Rough figures, taken from calculations and perturbed at random.

Using approximate HSE06 (Ansatz, on a learned potential's structure, mesh ang: 32), we find that the segregation energy per defect for the second variant of the Σ13(320) molybdenum grain boundary with one carbon atom occupying interstitial position 1 and another occupying interstitial position 2 is -2.86 eV.
Turning to Cu Σ3(110) twist GB with O_Cu (loose site) and S_Cu (tight site), the approximate r2SCAN (VASP, on a learned potential's structure, cutoff ev: 450, mesh ang: 32) segregation energy per defect amounts to about -0.5 eV.
What does approximate r2SCAN (Ansatz, on a learned potential's structure, mesh ang: 32) give for the segregation energy per defect of the O-doped Cu Σ27(115) grain boundary (interstitial site 1)? -1.1 eV.
As for a Σ13(510) grain boundary in Mo with O in hole 1, the segregation energy per defect with approximate r2SCAN meta-GGA comes out at about -2.0 eV.
In this work, the segregation energy per defect for a (21-30) grain boundary in Ru with O for its roomy atom and S for its tight atom at the approximate r2SCAN meta-GGA level is about -1.88 eV.
If you need the segregation energy per defect for a Σ13(510) tungsten grain boundary with P substituted at the spacious site and one B atom in interstitial void 1, approximate r2SCAN meta-GGA gives -2.6 eV.
The predicted segregation energy per defect for the Cu Σ11(332) grain boundary with O at interstitial site 1 and S substituted at the tight site, using approximate r2SCAN meta-GGA, is about -0.27 eV.
In this work, the segregation energy per defect for a Σ3(111) grain boundary in Mo with S for its tight atom at the approximate r2SCAN meta-GGA level is about -2.6 eV.
We consider a Σ27(115) grain boundary in Cu with S at both interstitial site 1 and the loose substitutional site (2-fold supercell), for which the approximate r2SCAN (Ansatz, on a learned potential's structure, coarse mesh) segregation energy per defect is about -0.98 eV.
The segregation energy per defect obtained with approximate LDA (Quantum ESPRESSO, on a learned potential's structure) for the S-doped Cu Σ5(210) GB (interstitial site 1) is -1.17 eV.
Within the approximate r2SCAN meta-GGA approximation, the segregation energy per defect for the W Σ3(112) GB with interstitial F (site 1), interstitial P (site 3) and substitutional S (tight site) in a 3× supercell takes the value about -0.62 eV.
For the Ru (11-24) grain boundary with C at interstitial site 2, the approximate r2SCAN (Ansatz, on a learned potential's structure, grain ang: 14, mesh ang: 32, relaxed ang: 10) segregation energy per defect is about -1.22 eV.
In the approximate r2SCAN meta-GGA description of Ir Σ11(113) GB + Si_i (site 1) + B_i (site 2) + B_i (site 3) in a 2× cell, the segregation energy per defect is -1.0 eV.
For a Σ11(332) grain boundary in Mo with C in hole 3 and C for its roomy atom and O for its tight atom, the segregation energy per defect expected from approximate r2SCAN meta-GGA is about -0.8 eV.
